| formula | symmetry | theory | K0 [GPa] |
|---|---|---|---|
| Ba2Ni2PRhO8 | Fm-3m | ML-r2SCAN+U | 160 |
| ZnSn2HgTe2Se2 | C2/m | ML-r²SCAN | 25.4 |
| Sr3Ni2Ge3 | Cmcm | ML-r²SCAN | 51.1 |
| KAgMnO2 | Cccm | ML-r2SCAN+U | 54 |